# Approximate values from a learned model for materials that may not exist (not simulated directly)

## rhombohedral AgNdSe2(10-17) slab in R-3m, from the bulk band edges
ML-DFT-HSE06 results
remark: 4f levels left out
E_vac − E_VBM: 5.50 eV

## PbIn2O4 in Fd-3m, (110) surface, from the bulk band edges
ML-DFT-HSE06 results
E_vac − E_VBM: 5.80 eV

## Si3N4 in Imm2, (001) surface, from the bulk band edges
ML-DFT-r2SCAN results
E_vac − E_VBM: 7.08 eV

## C7H7N3O6 in P-1, (010) surface, from the bulk band edges
ML-DFT-r2SCAN results
E_vac − E_VBM: 6.42 eV

## triclinic GaZn2VO6(010) slab in P-1, from the bulk band edges
ML-DFT-HSE06 results
E_vac − E_VBM: 7.96 eV

## orthorhombic GaS(110) slab in Pnnm, from the bulk band edges
ML-DFT-HSE06 results
E_vac − E_VBM: 6.33 eV

## CaCrP2O7 in P-1, (023) surface, from the bulk band edges
ML-r2SCAN+U results
E_vac − E_VBM: 5.45 eV

## ScNiO3 in P21/c, (120) surface, from the bulk band edges
ML-DFT-r2SCAN results
E_vac − E_VBM: 6.06 eV